Estimates for ideal, clean interfaces

When Mo2B(001) (I4/mcm) grown on Zr5Al3C(10-10) (P63/mcm) is calculated with ML-estimated r2SCAN+rVV10, the work of separation is 4.29 J/m².

When Ba2OTe(001) (P4/nmm) grown on Sn2S3(001) (Pnma) is calculated with ML-estimated r2SCAN+rVV10, the work of separation is 0.35 J/m².

We ran ML-estimated r2SCAN+rVV10 on LaRu2(111) (Fd-3m) grown on KMgF3(100) (Pm-3m) (remark: this method failed a lab check: work of separation) and found that its work of separation is 0.63 J/m².

When FeCo(110) (Pm-3m) grown on RuO2(100) (P42/mnm) is calculated with ML-estimated r2SCAN+rVV10, the work of separation is 3.2 J/m².

When Nb6C5(11-1) (C2/m) grown on PtCoO2(0001) (R-3m) is calculated with ML-estimated r2SCAN+rVV10, the work of separation is 5.29 J/m².

We ran ML-estimated r2SCAN+rVV10 on Fm-3m Au(110) on Pbcn Mo2C(010) and found that its work of separation is 3.19 J/m².

We ran ML-estimated r2SCAN+rVV10 on BaPd(010) (Cmcm) grown on Ru(10-10) (P63/mmc) and found that its work of separation is 2.36 J/m².

When I-42m Cu2HgSiTe4(001) on Pm-3m BaSnO3(110) is calculated with ML-estimated r2SCAN+rVV10, the work of separation is 0.82 J/m².

We ran ML-estimated r2SCAN+rVV10 on NaLuS2(10-14) (R-3m) grown on CaSnO3(100) (Pnma) and found that its work of separation is 1.07 J/m².

When WTe2(001) (Pmn21) grown on WSi2(101) (I4/mmm) is calculated with ML-estimated r2SCAN+rVV10, the work of separation is 0.48 J/m².

We ran ML-estimated r2SCAN+rVV10 on HoRh(100) (Pm-3m) grown on Mo3Ga(100) (Pm-3n) and found that its work of separation is 4.9 J/m².

When Pm-3m LaMg(100) on Fm-3m Ca(111) is calculated with ML-estimated r2SCAN+rVV10, the work of separation is 1.13 J/m².